Surrogate-model predictions

P63/mmc Re(0001) on Pm-3m YbPd(111) / ML-estimated r²SCAN+rVV10 / ideal work of separation (W_sep) 3.2 J/m^2
Pnma GaO2H(100) covered by Fd-3m HfW2(110) / ML-estimated r²SCAN+rVV10 (remark: this method failed a lab check: work of separation) / ideal work of separation (W_sep) 2.47 J/m^2
Pm-3m NdCd(110) on Fd-3m TiW(110) [bcc (110)] / ML-estimated r²SCAN+rVV10 / ideal work of separation (W_sep) 2.78 J/m^2
P63/mmc Ru2B3(10-12) covered by Pm-3m TmIn3(100) / ML-estimated r²SCAN+rVV10 / ideal work of separation (W_sep) 3.24 J/m^2
Pm-3m TiIr3(100) on Cmcm YGe(010) / ML-estimated r²SCAN+rVV10 / ideal work of separation (W_sep) 4.15 J/m^2
P-3m1 Ho2O2Se(01-11) covered by I41md TaAs(001) / ML-estimated r²SCAN+rVV10 (remark: this method failed a lab check: work of separation) / ideal work of separation (W_sep) 1.69 J/m^2
Fm-3m LiCl(100) covered by Fm-3m AgCl(100) / ML-estimated r²SCAN+rVV10 / ideal work of separation (W_sep) 0.32 J/m^2
W(110) bonded to VSi-terminated A15-type V3Si(001) / ML-estimated r²SCAN+rVV10 (remark: this method has passed no lab check, and failed one on pairs that react) / separation work 5.44 J/m^2